Predictions of a model fitted to DFT for possibly hypothetical materials

Ti$_3$Mo electrode on a-Al$_2$O$_3$, interfacial oxygen 7 nm⁻² | ML-r2SCAN (remark: a learned potential made the glass; this method failed a lab check) | Φ$_m$,eff 3.68 eV
BaMn$_2$As$_2$ [Imma], (001) surface plane | ML-r²SCAN+rVV10 | ionisation energy 1.76 eV
S$_{69}$Te$_{17}$Hf$_{14}$ glass | ML-r2SCAN (remark: a learned potential made the glass) | ε(0) 13.3
film of R-3m CaCN$_2$(01-12) on Immm RbO(011), lattice match 2 | ML-r²SCAN+rVV10 (remark: this method failed a lab check) | ideal work of separation 0.26 J/m2
SrF$_2$ [Fm-3m], Sr vacancy hopping, ion charge: 2, path: the easiest | ML-r²SCAN on a learned potential's paths | E$_{mig}$ 2.10 eV
Pm-3m HoTl(110) on a Cmcm BaCu$_4$S$_3$(021) substrate | ML-r²SCAN+rVV10 with HSE06 band edges (remark: this method failed a lab check; 4f levels left out) | n-SBH -0.02 eV
IrSi$_2$O$_6$ [Pbcn] | ML-r²SCAN+rVV10, without spin-orbit coupling, over all directions | m$_e$* 8.1 m₀
K7Th6F31 [R3] | ML-r2SCAN | formation enthalpy -3.91 eV per atom
lanthanum zinc aluminum sulfide La3ZnAlS7 [P6_3], Be-on-Al substitution (BeAl), at the defect's most favorable μ limit | ML-r²SCAN with HSE06 band edges (remark: further charges may be stable) | formation energy ΔE$_f$ with the Fermi level at the center of the bandgap 0.15 eV
Ti2Ge3Si [Pmma], (001) surface | ML-r2SCAN | E$_{vac}$ − E$_F$ 4.32 eV
Se$_{40}$Te$_{30}$Ge$_{17}$Ti$_{13}$ glass | ML-r2SCAN (remark: a learned potential made the glass) | ε(0) 16.9
Y3NiSn3 [R-3m] | ML-r²SCAN, from the Fermi surface | ⟨ω$_p$⟩ 2.42 eV